Surrogate-model predictions

With ML-estimated r2SCAN+rVV10, we obtain for Pm-3m VTc(110) on I-42d CuPN2(101) (remark: this method failed a lab check: work of separation) a work of separation of 3.51 J/m2.